Within ML-r2SCAN+rVV10 with HSE06 band edges, P63/mmc Ru(10-10) on I-42d CuInTe2(001) (remark: this method failed a lab check) is found to have a p-type Schottky barrier of 0.09 eV.
rhombohedral Mn3SnO8 (space group R-3m, No. 166) was studied in ML-r2SCAN+U+rVV10, where its F_vib(200 K) equals 72.9 meV per atom.